ordered In₀.₂₅Ga₀.₇₅N (space group Cm, #8), In vacancy (Vac_In) diffusion, ion charge: 3, path: the easiest by ML-r2SCAN on a learned potential's paths → barrier height for migration 1.2 eV
Ba₀.₅Pb₀.₅ZrO₃/BiScO₃ heterojunction, pseudomorphic on BiLuO₃(001) by an ML model of a dielectric-dependent hybrid + SOC (remark: this method failed a lab check) → valence band offset of Ba₀.₅Pb₀.₅ZrO₃ with respect to BiScO₃ -0.1 eV
C₄H₁₂O₃P₂ (space group C2/c, #15), (31-3) slab, from the bulk band edges by ML-r2SCAN+rVV10 → ionisation energy 6.6 eV
a-Si₁₉.₃Ba₁₃.₃P₄.₄O₆₃ by ML-r2SCAN+rVV10 (remark: a learned potential made the glass) → elastic modulus (E) 49 GPa
crystalline OsRu gate on a-Al₂O₃, with 7 O/nm² at the interface by ML-r2SCAN (remark: a learned potential made the glass; this method failed a lab check) → effective work function 6.1 eV
Zr₆NbIr₅ (space group Cmmm, #65), Nb and Zr on each other's sites, charge: 0 by ML-r2SCAN → energy required to interchange two atoms on nearby lattice sites 0.0 eV
a-GePTeSe (atomic ratio Ge:P:Te:Se = 13:12:45:30) by ML-r2SCAN with HSE06's shift (remark: a learned potential made the glass; this method failed a lab check) → predicted Tauc gap energy E_T 0.9 eV
Cd3BeSe4 (space group P-43m) by ML-r2SCAN and r2SCAN+rVV10 → ε_inf 6.3
ZnSTe (Te fraction 0.75)/AlGaSb (Al fraction 0.5625) heterojunction, pseudomorphic on InP(001) by ML-HSE06 + SOC (remark: this method failed a lab check) → conduction band offset of Al₀.₅₆₂₅Ga₀.₄₃₇₅Sb with respect to ZnS₀.₂₅Te₀.₇₅ 0.0 eV
a-Ti₂₁Nb₅.₈Hf₅.₅O₆₇.₆ by ML-r2SCAN (remark: a learned potential made the glass) → ε_s 27
β-AlIn₀.₂₅Ga₀.₇₅O₃/β-Ga₂O₃ heterojunction, pseudomorphic on β-Al₀.₅Ga₁.₅O₃(−201) by an ML model of a dielectric-dependent hybrid + SOC (remark: this method failed a lab check) → valence band offset of β-AlIn₀.₂₅Ga₀.₇₅O₃ with respect to β-Ga₂O₃ 0.0 eV
GeYSe₂I (space group P321, #150), (30-32) slab by ML-r2SCAN+rVV10 → ionisation energy 5.5 eV